Properties predicted by machine learning for possibly hypothetical materials (not first-principles results)

ML-DFT-r2SCAN gives OsTaSb (#216) a mean electron mass of 0.28 electron masses. ML-r²SCAN+rVV10 gives C₁₀H₁₈N₈S₂ (#15) a mean electron mass of 4.7 electron masses. ML-r²SCAN+rVV10 gives Ba3VSe5 (Pnma) a mean electron mass of 7.2 electron masses. ML-r²SCAN+U predicts that Nb₃Ti₃Y₂O₁₄ (#12) has a mean electron mass of 2.33 electron masses. ML-DFT-r2SCAN predicts that Ba₂Cs₂O₃ (#14) has a mean electron mass of 0.49 electron masses. ML-r²SCAN+U gives InFeLi₂O₄ (#119) a mean electron mass of 5.1 electron masses. ML-DFT-r2SCAN gives FrNiPO4·6H2O (F-43m) a mean electron mass of 3.3 electron masses. ML-r²SCAN+rVV10 gives BaCdSiSe4 (Ama2) a mean electron mass of 0.50 electron masses. ML-DFT-r2SCAN predicts that Hf₂PbSiO₈ (#121) has a mean electron mass of 0.58 electron masses. ML-DFT-r2SCAN predicts that lead disulfide (PbS₂) (#14) has a mean electron mass of 0.55 electron masses. ML-r²SCAN+rVV10 gives Mg3In4Ga2Sn3As12 (P-1) a mean electron mass of 0.066 electron masses. ML-DFT-r2SCAN gives Zn2V2O7 (P-1) a mean electron mass of 5.8 electron masses. ML-DFT-r2SCAN predicts that Fe₈Co₃ZnO₁₆ (#1) has a mean electron mass of 2.57 electron masses. ML-DFT-r2SCAN gives Ca5Ti2Ag6Ge3S18 (P1) a mean electron mass of 3.9 electron masses. ML-HSE06 with spin-orbit coupling where it matters, over all directions predicts that kesterite copper zinc tin sulfide has a mean electron mass of 0.168 electron masses. ML-r²SCAN+rVV10 gives Hg₃OCl₂ (#2) a mean electron mass of 0.66 electron masses. ML-DFT-r2SCAN gives TiZn₃O₅ (#7) a mean electron mass of 0.53 electron masses. ML-r²SCAN+rVV10 gives Ge₁₁H₂₀Br₃NO₃ (#4) a mean electron mass of 1.77 electron masses. ML-r²SCAN+rVV10 gives AlZn₂AgS₄ (#154) a mean electron mass of 0.242 electron masses. ML-r²SCAN+rVV10 gives RuOI₂ (#71) a mean electron mass of 0.37 electron masses. ML-r²SCAN, without spin-orbit coupling, over all directions predicts that TlSbP2Se6 (R3m) has a mean electron mass of 0.69 electron masses. ML-DFT-r2SCAN gives YSb₂O₄Br (#123) a mean electron mass of 0.268 electron masses. ML-r²SCAN+rVV10 predicts that Hf8I12Br9F3 (P63/m) has a mean electron mass of 3.5 electron masses. ML-r²SCAN+rVV10 gives GaGeSiP (Cc) a mean electron mass of 0.35 electron masses.